Machine-learning estimates for materials that may not exist (not simulated directly):

With ML-r²SCAN+rVV10 shifted to the HSE06 gap, we obtain for Rb2Tl2SnBr6 (rubidium thallium tin bromide) [No. 12] a refractive index at 589 nm of 2.08.

Calculations on K2AcNpSe4 [P1] with ML-r²SCAN+rVV10 shifted to the HSE06 gap yield a refractive index at 589 nm of 2.47.

Calculations on Cs6Sr3La2Ge3I5Cl18 [P63/mcm] with ML-r²SCAN+rVV10 shifted to the HSE06 gap yield a refractive index at 589 nm of 1.91.

Calculations on Cs3Mg2PaO6 [P-3m1] with ML-r²SCAN shifted to the HSE06 gap yield a refractive index at 589 nm of 1.87.

Calculations on Ba3CaMg6P3N9 [No. 19] with ML-r²SCAN shifted to the HSE06 gap yield a refractive index at 589 nm of 2.46.

Calculations on NaPtIO6 [P-31c] with ML-r²SCAN shifted to the HSE06 gap yield a refractive index at 589 nm of 2.11.

Calculations on rubidium telluride [No. 147] with ML-r²SCAN shifted to the HSE06 gap yield a refractive index at 589 nm of 2.06.

With ML-r²SCAN+rVV10 shifted to the HSE06 gap, we obtain for C10H9Ca3 [No. 2] a refractive index at 589 nm of 2.12.

With ML-r²SCAN+rVV10 shifted to the HSE06 gap, we obtain for Rb9BaAg7Sn14Br46 [No. 1] a refractive index at 589 nm of 2.30.

Calculations on AcSrIO6 [No. 5] with ML-r²SCAN shifted to the HSE06 gap yield a refractive index at 589 nm of 1.84.

With ML-r²SCAN shifted to the HSE06 gap, we obtain for Ga3Zr(BO3)4 [P-1] a refractive index at 589 nm of 1.82.

Calculations on CaLaYPo4 [No. 1] with ML-r²SCAN+rVV10 shifted to the HSE06 gap yield a refractive index at 589 nm of 3.89.